LaTa3In3P2Pd7 (I4mm), Pd and P on each other's sites, charge: 0 by ML-r2SCAN+rVV10 -> E$_f$ (close antisite pair) 1.42 eV
LiTa$_4$Ir$_5$ (C2/m), (510) facet by ML-DFT-r2SCAN -> E$_{surf}$ 2.31 J/m2